{"compound": "Ca2MgNb6InAu3", "space_group": "P1", "method": "ML-r2SCAN meta-GGA", "bulk elastic modulus [GPa]": 94}
{"compound": "Na₄Ca₁₂As₉Rh₃N₂", "space_group": "Pmma, no. 51", "method": "ML-r2SCAN meta-GGA", "electrical resistivity at 300 K [μΩ-cm]": 80}
{"compound": "Sn₅Pd₃Sb", "space_group": "I4/mmm, no. 139", "method": "ML-r2SCAN meta-GGA", "estimated bandgap [eV]": 0.00}
{"compound": "amorphous Co-Ti-B-Zn alloy (14 at.% Ti, 7 at.% B and 4 at.% Zn, balance Co)", "method": "ML-r2SCAN meta-GGA", "remark": "a learned potential made the glass; the modulus is about 15% above a fully relaxed glass's", "Young's modulus E [GPa]": 150}
{"compound": "CsLiUS3", "space_group": "Cmcm", "method": "ML-r²SCAN+rVV10", "effective mass of a hole (m*h) [m0]": 8.2}
{"compound": "Au₃Zn gate on a-HfO₂, with 4.5 O/nm² at the interface", "method": "ML-r2SCAN meta-GGA", "remark": "a learned potential made the glass; this method failed a lab check", "effective gate work function φm,eff [eV]": 5.57}
{"compound": "ZrHfO", "space_group": "Pmn2₁, no. 31", "method": "ML-r²SCAN, from the Fermi surface", "average unscreened plasma frequency [eV]": 3.01}
{"compound": "La₃TbMg₂Ge₈Au₆", "space_group": "P2/m, no. 10", "method": "ML-r2SCAN meta-GGA", "remark": "4f levels left out", "estimated bandgap [eV]": 0.00}
{"compound": "a-Sc₁₇Si₁₆.₆Al₄.₁O₅₇.₃N₅", "method": "ML-HSE06 hybrid DFT", "remark": "a learned potential made the glass", "estimated electronic gap counting tail states [eV]": 4.80}
{"compound": "CaTiO3/NaSbO3 on SrTiO3(001)", "method": "an ML model of a dielectric-dependent hybrid + SOC", "remark": "this method failed a lab check", "barrier height for holes going from CaTiO₃ to NaSbO₃ [eV]": 0.89}
{"compound": "ZnGe₂Se₄", "space_group": "R3̄m, no. 166", "system": "(0001) slab", "method": "ML-r²SCAN+rVV10", "specific surface energy [J m-2]": 0.16}
{"compound": "YLi₂PSe₄", "space_group": "I4̄2m, no. 121", "method": "ML-r²SCAN+rVV10", "rigidity modulus [GPa]": 21.0}